Values estimated by a neural network for materials that may not exist (not calculations)

MgAl2C2 (P-3m1), Li on Mg's site; ML-DD-RSH-CAM (remark: further charges may be stable); transition level above valence band (0/-1) 0.0 eV
Sr3Cd2Te2P2 (R-3m); ML-r2SCAN+rVV10; hole mass 0.5 m_e
Ba3AlN3 (Pbam); ML-r²SCAN; hole mass 1.9 m_e
LaSc2O4(211) surface (Fd-3m); ML-r2SCAN+rVV10; work function 2.9 eV